Estimated by a model fitted to DFT

At the ML-predicted r2SCAN level, the -1 state of N_int in SiC (3C) shows a migration barrier of 2.29 eV.
According to ML-hybrid DFT (HSE06), vanadium diffusing interstitially in monoclinic zirconium oxide (charge state +3) has a migration barrier of 2.37 eV.
At the ML-r2SCAN level, In atom at an interstitial site, q = +1 in BeO in P63mc (wurtzite) shows a rate-limiting migration barrier of 1.09 eV.